Read every value below as a machine-learned estimate of what the stated method would give, not as a calculation or measurement. Some random noise has been added.

Method: ML-estimated r²SCAN; property: segregation energy (best interface site versus semiconductor bulk, negative values favour pile-up); structure: the zirconium interstitial at the boundary between SiGe(110) and a film of Pt2Si (remark: an idealized interface); value: -2.3 eV.
If ML-estimated r²SCAN is used for an extra lithium atom between lattice sites in the interfacial region of amorphous Ta0.7La0.3O2.2/Si(100) (remark: an idealized interface; a learned potential made the glass), the resulting interface segregation energy (lowest-energy interface site minus semiconductor bulk site) is about -2.0 eV.
Checked the ML-estimated r²SCAN dopant segregation energy (positive if the dopant prefers the semiconductor interior to every interface site) for aluminum at an interstitial site at the buried interface of Ru-covered Ge(111) (remark: an idealized interface) and got -2.8 eV.
Property: bulk-to-interface segregation energy; system: antimony occupying one Si site at the ZrSi2/SiGe(110) interface (remark: an idealized interface); ML-estimated r²SCAN value: about -1.5 eV.
Note on nitrogen on a host lattice site at the interface between Ag and Ge(111) (remark: an idealized interface): interface segregation energy (lowest-energy interface site minus semiconductor bulk site) with ML-estimated r²SCAN is about -0.9 eV.
Our ML-estimated r²SCAN estimate of the bulk-to-interface segregation energy for arsenic substituting for Si at the interface of La (fcc) on Si(111) (remark: an idealized interface) is -0.05 eV.
The predicted segregation energy (best interface site versus semiconductor bulk, negative values favour pile-up) for one platinum atom in an interstitial position at the plane of contact between Ta2B and Si(100) (remark: an idealized interface), using ML-estimated r²SCAN, is about -2.3 eV.
As for an interstitial cobalt atom at the plane of contact between Mo3Ge and Si(111) (remark: an idealized interface), the segregation energy with ML-estimated r²SCAN comes out at -2.3 eV.
Q: What is the ML-estimated r²SCAN segregation energy (negative when the best interface site is more stable than a site inside the semiconductor) for aluminum substituting for Ge at the interface between Bi (arsenic type) and Ge(111) (remark: an idealized interface)? A: 0.23 eV.
In the ML-estimated r²SCAN description of substitutional magnesium on the Si site at the VGe2 (CrSi2 type)/SiGe(100) interface (remark: an idealized interface), the minimum segregation energy (interface minus semiconductor interior, at the most favourable site) is -1.8 eV.
With the ML-estimated r²SCAN functional, the best-site segregation energy (interface minus semiconductor interior) for the carbon interstitial placed at the ZrW2-on-Si(100) interface (remark: an idealized interface) works out to -2.5 eV.
The short answer is that the ML-estimated r²SCAN segregation energy (energy change on moving the dopant from inside the semiconductor to its most stable interface site) for a single silver interstitial at the buried interface of WGe2 (MoSi2 type)-covered Si(111) (remark: an idealized interface) is -1.0 eV.
Using ML-estimated r²SCAN, we find that the segregation energy per atom (most stable interface position minus a position inside the semiconductor) for tin on a host lattice site at the junction of YC2 (relaxed from COD 1532420) and Si(110) (remark: an idealized interface) is -0.6 eV.
Within the ML-estimated r²SCAN approximation, the energy of segregation (dopant at the optimal interface site minus dopant in the semiconductor) for sulfur on a host lattice site at the interface of Zr2Si (relaxed from COD 2310931) on Ge(111) (remark: an idealized interface) takes the value -3.34 eV.
System: interstitial nickel at the Mg2La (relaxed from COD 2206344)/Si(111) interface (remark: an idealized interface); functional: ML-estimated r²SCAN; segregation energy: about -2.05 eV.
